To the reader: each result here is what a machine-learned model estimates the named functional would give, not a calculation or measurement. Some random noise has been added.

The ML-predicted HSE06 functional places the pair stabilization energy (energy saved by combining two neutral defects into a neutral complex) for substitutional Al on the Ge site immediately neighbouring a single Ti interstitial in Ge at about 1.3 eV.
With ML-predicted HSE06, the capture energy (drop in energy on adding one neutral interstitial to the neutral cluster) for a monovacancy with three Ga substituted in its first shell in Si after capturing interstitial S is 5.7 eV.
The ML-predicted HSE06 prediction for the attachment energy (one extra neutral interstitial joining a neutral cluster, positive if bound) of the dopant-decorated vacancy Al4V in Ge (Fd-3m) with Ti at an interstitial site attached is about 2.4 eV.
Estimated binding energy (neutral pair relative to its separate neutral parts, positive if bound) for B substituting for Si and the Ni-on-Si substitution side by side in silicon (ML-predicted HSE06): about 0.0 eV.
In the ML-predicted HSE06 description of the Be2Bi2V complex in silicon (remark: all defects neutral), the total binding energy is 7.4 eV.
[ML-predicted HSE06] The binding energy of the added interstitial for the defect in silicon made by adding a single Mn interstitial to a complex of one vacancy and three S on adjoining lattice sites (remark: all defects neutral) is 1.3 eV.
For a system consisting of a complex of one vacancy and one Bi and three Mg on adjoining lattice sites in Si, the ML-predicted HSE06 total neutral-cluster binding energy is about 6.79 eV.
For a monovacancy with three B and one Mg substituted in its first shell in germanium (remark: all defects neutral), we find the ML-predicted HSE06 total binding energy to be about 0.83 eV.
The ML-predicted HSE06 prediction for the total binding energy (fully separated minus clustered, neutral charge states throughout) of a vacant site bordered by one Ge and three Bi in substitutional positions in silicon is 5.73 eV.
Modelling a substitutional F atom and substitutional Mn on the Si site side by side in Si (Fd-3m) with ML-predicted HSE06, one finds that the complex binding energy (sum of the two neutral formation energies minus that of the neutral pair) is about 1.7 eV.
ML-predicted HSE06 binding energy (cost of moving the two defects far apart, all species neutral) for an interstitial Mn atom in the first coordination shell of substitutional Ni on the Ge site in SiGe, ordered as zinc blende (the real alloy is random): 1.9 eV.
In ML-predicted HSE06, the defect-defect binding energy associated with one Li atom in an interstitial position and substitutional Br in adjacent positions in the silicon lattice (remark: all defects neutral) is 0.7 eV.
Checked the ML-predicted HSE06 interstitial detachment energy (cost of moving the added interstitial far from the cluster, all species neutral) for interstitial B bound to the Bi4V cluster in Si (Fd-3m) and got 2.46 eV.
According to ML-predicted HSE06, the complex binding energy (sum of the two neutral formation energies minus that of the neutral pair) for the nearest-neighbour pair of a single Sc atom replacing Si and a single Be atom replacing Si in SiGe (F-43m) equals 0.9 eV.
For reference, the ML-predicted HSE06 neutral-interstitial binding energy for Si containing an extra Ta atom between lattice sites attached to a dopant-vacancy complex of composition Te3V is about 1.26 eV.
This section concerns Bi substituting for Si as a nearest neighbour of an extra Zr atom between lattice sites in SiGe, whose defect-pair binding energy (all species neutral, positive for attraction) in ML-predicted HSE06 is 0.2 eV.
The ML-predicted HSE06 value of the incremental binding energy (separate cluster and interstitial minus the combined complex, all neutral) for a single Ti interstitial added to the vacancy-centred CV cluster in silicon is about 4.5 eV.
Method: ML-predicted HSE06; property: neutral complex binding energy; structure: one In atom in place of a host Ge atom with Al at an interstitial site as its nearest neighbour in germanium; value: about 1.3 eV.
